Machine-learning estimates for real and hypothetical materials

orthorhombic Zr5NiSb3 in Fmm2 | ML-r2SCAN meta-GGA (remark: without LO-TO splitting) | highest phonon wavenumber at q = 0 (without LO–TO splitting): 253 1/cm
CeTh3O8 in C2/m | ML-DD-r²SCANH with spin-orbit coupling | estimated E_gap: 4.05 eV
WS2 monolayer on an Ag (110) electrode | ML-r²SCAN+rVV10 | ideal work of separation (unrelaxed): 0.70 J/m^2
trigonal LiInMo3O8 in P3m1, H_i, growth conditions most conducive to defect formation | ML-r²SCAN with HSE06 band edges (remark: further charges may be stable) | E_form (EF at midgap): 0.90 eV
Tm (10-10) [P6_3/mmc]/Cu2HgGeS4 (001) [I-42m] | ML-r²SCAN+rVV10 with HSE06 band edges (remark: this method failed a lab check; 4f levels left out) | φBn: 0.51 eV
SrNbF7 in Pa-3, F vacancy | ML-r²SCAN with HSE06 band edges (remark: further charges may be stable) | donor level (+1/0) above Ev: 5.51 eV
CaLu2O4 in C2/c | ML-r2SCAN meta-GGA | clamped-ion permittivity ε∞ computed with the r2SCAN functional: 3.80
Ca2CeThAs4 in P2/m | ML-HSE06 hybrid DFT | estimated E_gap: 0.90 eV
amorphous Hf0.5Ta0.3Bi0.2O2.05 | ML-r²SCAN with HSE06's shift (remark: a learned potential made the glass; this method failed a lab check) | estimated Tauc gap: 4.36 eV
junction between LaLuO3 and Sr0.5Ba0.5ZrO3, pseudomorphic on KNbO3(001) | an ML model of a dielectric-dependent hybrid + spin-orbit coupling (remark: this method failed a lab check) | valence band offset Ev(LaLuO3) − Ev(Ba0.5Sr0.5ZrO3): 0.89 eV
amorphous S0.33Ge0.28Se0.24Si0.15 | ML-r²SCAN+rVV10 (remark: a learned potential made the glass) | formation energy: -0.33 eV per atom
SrYO2(O2) in Cm | ML-r2SCAN meta-GGA (remark: without LO-TO splitting) | highest phonon wavenumber at q = 0 (without LO–TO splitting): 1222 1/cm
Ta2O5 homobilayer | ML-r²SCAN+rVV10 (remark: this method failed a lab check) | work of separation: 0.434 J/m^2
monoclinic Bi2Si2O7 in P2_1/c | ML-HSE06 hybrid DFT | estimated E_gap: 4.38 eV
junction between In0.0625Al0.8125Ga0.125N and Ga0.9375In0.0625N, pseudomorphic on GaN(0001) | ML-HSE06 + spin-orbit coupling (remark: this method failed a lab check) | conduction band offset Ec(In0.0625Ga0.9375N) − Ec(In0.0625Al0.8125Ga0.125N): -0.96 eV
junction between CdTe0.875Se0.125 and Cd0.6875Zn0.3125Te, pseudomorphic on CdTe(001) | ML-HSE06 + spin-orbit coupling (remark: this method failed a lab check) | valence band offset Ev(CdSe0.125Te0.875) − Ev(Zn0.3125Cd0.6875Te): -0.09 eV
Cmc21 MoP2(010) on Pmn21 Ag3PSe4(110) | ML-r²SCAN+rVV10 with HSE06 band edges (remark: this method failed a lab check) | φBn: 0.60 eV
monoclinic TlTb4Te3 in P2/c | ML-r²SCAN+rVV10 (remark: 4f levels left out) | estimated E_gap: 0.00 eV
Al32Zn27Ni3Rh in P-1 | ML-r2SCAN meta-GGA | formation energy per atom: -0.11 eV per atom
trigonal SrSiSO6 in P312 | ML-r2SCAN meta-GGA | clamped-ion permittivity ε∞ computed with the r2SCAN functional: 2.98
rhombohedral SeP3 in R-3m, neutral V_Se, Se-rich | ML-r2SCAN meta-GGA | formation enthalpy: 1.09 eV
NiAl/AlGaAs2 (001) stack | ML-r²SCAN with HSE06 band edges (remark: this method failed a lab check) | φBn: 0.87 eV
GaAs/Al0.6875Ga0.3125P on GaAs0.25P0.75(110) | ML-HSE06 + spin-orbit coupling (remark: this method failed a lab check) | valence band offset Ev(GaAs) − Ev(Al0.6875Ga0.3125P): 1.12 eV
hexagonal BaAu in P6_3/mmc | ML-DFT (PBEsol) | formation energy per atom: -0.65 eV per atom
rhombohedral Na2Nd3Te2Se3 in R3m | ML-r2SCAN meta-GGA (remark: 4f levels left out) | estimated E_gap: 0.00 eV
amorphous As47La30Y23 oxide | an ML model of a learned potential | mass density ρm: 4.94 g/cm3
Fe (110) [Im-3m]/InP (110) [F-43m] interface | ML-r²SCAN+rVV10 (remark: this method failed a lab check) | work of separation: 2.56 J/m^2
amorphous Si74N26 oxynitride with 29% N | ML-r2SCAN meta-GGA (remark: a learned potential made the glass) | low-frequency dielectric constant: 6.18
ZrRuSi/Cd2SeTe (001) stack | ML-r²SCAN with HSE06 band edges (remark: this method failed a lab check) | φBn: 0.05 eV
Cu3V2O8 in Cmce | ML-r2SCAN meta-GGA | formation energy per atom: -1.69 eV per atom
orthorhombic NbRhPtIn in Pnma | ML-r2SCAN meta-GGA | estimated E_gap: 0.00 eV
hexagonal ZrC8 in P6/mmm | ML-r2SCAN meta-GGA | incompressibility: 216 GPa